1. tetragonal Sr-V-Sn-Pb compound Sr19V12Sn39Pb6 [P-4m2, tetragonal]: ML-r2SCAN formation enthalpy -0.43 eV/atom
2. orthorhombic Sr-Pd-Al compound SrPdAl3 [Imm2, orthorhombic]: ML-r2SCAN formation enthalpy -0.55 eV/atom
3. hexagonal K6NdS4F [P63mc, hexagonal]: ML-r²SCAN+rVV10 formation enthalpy -1.88 eV/atom
4. orthorhombic trinickel silicide [Immm, orthorhombic]: ML-r2SCAN formation enthalpy -0.37 eV/atom